ML estimates for real and hypothetical materials (not first-principles results):

When monolayer PtSe2 on CuZn(110) is calculated with ML-r2SCAN+rVV10 with HSE06 band edges (remark: this method failed a lab check), the ΦBn is 0.89 eV.
We ran ML-r2SCAN+rVV10 with HSE06 band edges on the silver(110)/monolayer antimony telluride junction (remark: this method failed a lab check) and found that its ΦBn is -0.32 eV.
When monolayer PdSe2 on RuAl(110) is calculated with ML-r2SCAN+rVV10 with HSE06 band edges (remark: this method failed a lab check), the ΦBn is 1.00 eV.
When the rhenium(0001)/monolayer zirconium nitride chloride junction is calculated with ML-r2SCAN+rVV10 with HSE06 band edges (remark: this method failed a lab check), the ΦBn is 0.08 eV.
When the 1T-TaS2/monolayer tin diselenide junction is calculated with ML-r2SCAN+rVV10 with HSE06 band edges (remark: this method failed a lab check), the ΦBn is 0.29 eV.
When monolayer PtS2 on Mg(10-10) is calculated with ML-r2SCAN+rVV10 with HSE06 band edges (remark: this method failed a lab check), the ΦBn is 1.13 eV.
We ran ML-r2SCAN+rVV10 with HSE06 band edges on the arsenic(0001)/monolayer palladium disulfide junction (remark: this method failed a lab check) and found that its ΦBn is 0.55 eV.
We ran ML-r2SCAN+rVV10 with HSE06 band edges on the tantalum carbide (100)/monolayer bismuth oxychloride junction (remark: this method failed a lab check) and found that its ΦBn is -0.49 eV.
When the iridium(100)/monolayer bismuth oxychloride junction is calculated with ML-r2SCAN+rVV10 with HSE06 band edges (remark: this method failed a lab check), the ΦBn is -0.01 eV.
When the Ta2Se/monolayer zirconium trisulfide junction is calculated with ML-r2SCAN+rVV10 with HSE06 band edges (remark: this method failed a lab check), the ΦBn is 0.09 eV.
We ran ML-r2SCAN+rVV10 with HSE06 band edges on the ruthenium(11-20)/monolayer WSi2N4 junction (remark: this method failed a lab check) and found that its ΦBn is 0.57 eV.
We ran ML-r2SCAN+rVV10 with HSE06 band edges on the dicalcium nitride/monolayer tungsten diselenide junction (remark: this method failed a lab check) and found that its ΦBn is 0.58 eV.
When the nickel(100)/monolayer α-In2Se3 (tetrahedral indium down) junction is calculated with ML-r2SCAN+rVV10 with HSE06 band edges (remark: this method failed a lab check), the ΦBn is 0.23 eV.
We ran ML-r2SCAN+rVV10 with HSE06 band edges on the gold(110)/monolayer palladium diselenide junction (remark: this method failed a lab check) and found that its ΦBn is 0.80 eV.
When the cobalt disilicide (110)/monolayer hafnium diselenide junction is calculated with ML-r2SCAN+rVV10 with HSE06 band edges (remark: this method failed a lab check), the ΦBn is 0.30 eV.
When monolayer Bi2Se3 on Pd(100) is calculated with ML-r2SCAN+rVV10 with HSE06 band edges (remark: this method failed a lab check), the ΦBn is -0.47 eV.
We ran ML-r2SCAN+rVV10 with HSE06 band edges on the graphite/monolayer molybdenum disulfide junction (remark: this method failed a lab check) and found that its ΦBn is 0.37 eV.
When the palladium(110)/monolayer titanium trisulfide junction is calculated with ML-r2SCAN+rVV10 with HSE06 band edges (remark: this method failed a lab check), the ΦBn is 0.35 eV.
We ran ML-r2SCAN+rVV10 with HSE06 band edges on monolayer MoS2 on Ta2Se (remark: this method failed a lab check) and found that its ΦBn is 0.15 eV.
When the palladium(100)/monolayer h-BN junction is calculated with ML-r2SCAN+rVV10 with HSE06 band edges (remark: this method failed a lab check), the ΦBn is 2.88 eV.
When the niobium diselenide/monolayer WSi2N4 junction is calculated with ML-r2SCAN+rVV10 with HSE06 band edges (remark: this method failed a lab check), the ΦBn is 2.36 eV.
We ran ML-r2SCAN+rVV10 with HSE06 band edges on the iridium(111)/monolayer zirconium diselenide junction (remark: this method failed a lab check) and found that its ΦBn is 0.47 eV.
When the molybdenum(110)/monolayer phosphorene junction is calculated with ML-r2SCAN+rVV10 with HSE06 band edges (remark: this method failed a lab check), the ΦBn is 0.61 eV.
When the Pt3Sn(111)/monolayer tin monosulfide junction is calculated with ML-r2SCAN+rVV10 with HSE06 band edges (remark: this method failed a lab check), the ΦBn is 1.07 eV.
When the ruthenium aluminide (110)/monolayer zirconium trisulfide junction is calculated with ML-r2SCAN+rVV10 with HSE06 band edges (remark: this method failed a lab check), the ΦBn is 0.21 eV.
When the vanadium(110)/monolayer antimony telluride junction is calculated with ML-r2SCAN+rVV10 with HSE06 band edges (remark: this method failed a lab check), the ΦBn is -0.18 eV.
When the tantalum diselenide/monolayer lead iodide junction is calculated with ML-r2SCAN+rVV10 with HSE06 band edges (remark: this method failed a lab check), the ΦBn is 1.36 eV.
We ran ML-r2SCAN+rVV10 with HSE06 band edges on the platinum(100)/monolayer tin monoxide junction (remark: this method failed a lab check) and found that its ΦBn is 2.04 eV.
We ran ML-r2SCAN+rVV10 with HSE06 band edges on the PtTe/monolayer α-In2Se3 (tetrahedral indium down) junction (remark: this method failed a lab check) and found that its ΦBn is 0.75 eV.
We ran ML-r2SCAN+rVV10 with HSE06 band edges on the titanium nitride (110)/monolayer tin monosulfide junction (remark: this method failed a lab check) and found that its ΦBn is 1.05 eV.
We ran ML-r2SCAN+rVV10 with HSE06 band edges on monolayer MoS2 on NbN(100) (remark: this method failed a lab check) and found that its ΦBn is 0.26 eV.
When the cadmium(0001)/monolayer MoSi2N4 junction is calculated with ML-r2SCAN+rVV10 with HSE06 band edges (remark: this method failed a lab check), the ΦBn is 0.08 eV.